Predictions of a model fitted to DFT for known or invented materials (not first-principles results)

Task: estimate the ML-DFT (r2SCAN) result for Pd7Si2Au (space group I4/mmm).
Answer: density ρ 11 g/cm^3

Q: What does ML-DFT (r2SCAN) give for K2RbFe(CN)6 (space group P21/c)?
A: The bandgap pressure coefficient α_P is -25 meV/GPa.

Task: estimate the ML-DFT (r2SCAN) result for Cu2Fe3Ti (space group P6/mmm).
Answer: optical dielectric constant (real part, 633 nm) -5

Q: What does ML-r2SCAN shifted to the HSE06 gap give for Ca2TlNS (space group P4/mmm)?
A: The n_o(589 nm) is 3.1.